Approximate values from a learned model for real and hypothetical materials (not first-principles results):

With ML-GGA-PBEsol, we obtain for rhombohedral ordered LaSb0.8P0.2 (space group R3m, #160) a resistivity at 300 K of 60 μΩ cm.
Calculations on O vacancy in Ca2HfO4 (space group I4/mmm) (in the growth that favours it most) with ML-r2SCAN with HSE06 band edges (remark: further charges may be stable) yield a formation energy with Fermi level in mid gap of -1.44 eV.
Calculations on a-Al15.5Si11.3Sc10.9O62.3 with an ML model of a learned potential yield a density of 2.92 g/cm³.
Calculations on the (201) surface of Ta4Mn3O (space group Cmmm) with ML-r2SCAN meta-GGA yield a work function of 4.32 eV.
With ML-r2SCAN+rVV10, we obtain for Na4UTe5 (space group I4/m) an estimated band gap of 0.45 eV.
Calculations on orthorhombic GePtAg (space group Cmcm, #63) with ML-r2SCAN meta-GGA yield a plasma frequency of 5.28 eV.
With ML-HSE06 hybrid DFT, we obtain for monoclinic HfNbO3(PO4) (space group Pc, #7) an estimated band gap of 4.49 eV.
Calculations on Hf4AuGaN2 (space group P-6m2) with ML-r2SCAN meta-GGA yield a shear modulus of 97 GPa.
Calculations on amorphous lanthanum-tin-selenium (42 at.% La, 18 at.% Sn and 40 at.% Se) with ML-r2SCAN meta-GGA (remark: a learned potential made the glass) yield a static dielectric constant of 25.6.
With ML-r2SCAN meta-GGA, we obtain for tetragonal Pd6AgSb (space group P4/mmm, #123) a plasma frequency of 4.19 eV.
With ML-HSE06 hybrid DFT, we obtain for monoclinic Li3TbTl3Sn2Te6Se2 (space group C2/c, #15) (remark: 4f levels left out) an estimated band gap of 0.15 eV.
Calculations on hexagonal NbAl5(11-20) (space group P6_322, #182) with ML-r2SCAN meta-GGA yield a work function of 4.18 eV.
Calculations on tetragonal Ca2IrBiN(103) (space group P4/mmm, #123) with ML-r2SCAN meta-GGA yield a work function of 3.33 eV.
Calculations on rhombohedral CsRa2Co2F9 (space group R3m, #160) with ML-HSE06 hybrid DFT yield an estimated band gap of 5.13 eV.
With ML-r2SCAN+rVV10, we obtain for Rb2SnCl4 (space group Cmmm) a hole mass of 4.6 m_e.
Calculations on orthorhombic Ag3Ga5O9 (space group P2_12_12_1, #19) (temperature: 300) with ML-r2SCAN meta-GGA yield a mean lattice thermal conductivity with one isotope of each element at 300 K by the Boltzmann equation in r2SCAN of 1.78 W/(m K).
With ML-r2SCAN+rVV10, we obtain for Im-3m Li(111) on P41212 SiO2(100) (remark: this method failed a lab check) a work of separation of 3.25 J/m².
With ML-r2SCAN+rVV10, we obtain for a-Ge25.6Si3.9Ta3.3O67.2 (remark: a learned potential made the glass) a density of 3.89 g/cm³.
Calculations on tetragonal BaSO4 (space group I-4, #82) with ML-HSE06 hybrid DFT yield an electronic permittivity of 2.46.
Calculations on tetragonal NaBeAs (space group P4/nmm, #129) with ML-r2SCAN meta-GGA yield an estimated band gap of 1.76 eV.
Calculations on amorphous germanium-silicon-tellurium-selenium (38 at.% Ge, 8 at.% Si, 16 at.% Te and 38 at.% Se) with ML-r2SCAN+D3 (remark: a learned potential made the glass) yield a formation energy of -0.11 eV/atom.
Calculations on BaSrSc2Ga2O8 (space group P1) with ML-r2SCAN meta-GGA yield a formation energy of -3.04 eV/atom.
Calculations on the SnSe bilayer with ML-r2SCAN+rVV10 (remark: this method failed a lab check) yield a work of separation of 0.494 J/m².
Calculations on orthorhombic InZr2TiN5 (space group Pnma, #62) with ML-r2SCAN meta-GGA yield a mean lattice thermal conductivity with one isotope of each element at 300 K by the Boltzmann equation in r2SCAN of 4.6 W/(m K).